Learned estimates of DFT results for materials that may not exist (not first-principles results):

Task: estimate the ML-r2SCAN result for BaNi2V2O8 (barium nickel vanadate) (space group R-3m).
Answer: effective mass of a hole (m*_h) 3.08 m_e

Task: estimate the ML-HSE06 with spin-orbit coupling where it matters, averaged at 300 K, over all directions result for InZnAgSe3 (space group Cm).
Answer: ⟨m_h*⟩ (HSE06) 0.54 m_e

Q: What does ML-r²SCAN+U give for AuUP2O8 (space group C2/m)?
A: The effective mass of a hole (m*_h) is 12.7 m_e.

Task: estimate the ML-r²SCAN+U result for Ti2CoSrO6 (space group C2/c).
Answer: effective mass of a hole (m*_h) 13.7 m_e

Task: estimate the ML-r²SCAN+rVV10 result for C12H17VO3 (space group P-1).
Answer: effective mass of a hole (m*_h) 16.6 m_e

Task: estimate the ML-r²SCAN+rVV10, averaged at 300 K result for K4Si3SO16 (space group P63).
Answer: average hole effective mass 11.1 m_e

Task: estimate the ML-r2SCAN result for Ti3Sm2O8Br2 (space group Pbcn).
Answer: effective mass of a hole (m*_h) 2.32 m_e

Q: What does ML-r²SCAN+U give for HfCe4O10 (space group P63/m)?
A: The effective mass of a hole (m*_h) is 2.31 m_e.

Q: What does ML-r²SCAN+U give for VCrMg2O7 (space group Cm)?
A: The effective mass of a hole (m*_h) is 5.9 m_e.

Q: What does ML-r²SCAN+rVV10 give for C14H12AlClN2O2 (space group C2/m)?
A: The effective mass of a hole (m*_h) is 7.1 m_e.

Task: estimate the ML-r2SCAN result for MnAlAsO (space group P4/nmm).
Answer: effective mass of a hole (m*_h) 0.55 m_e

Task: estimate the ML-r²SCAN+rVV10 result for BiCa3P (space group Pmmn).
Answer: effective mass of a hole (m*_h) 0.46 m_e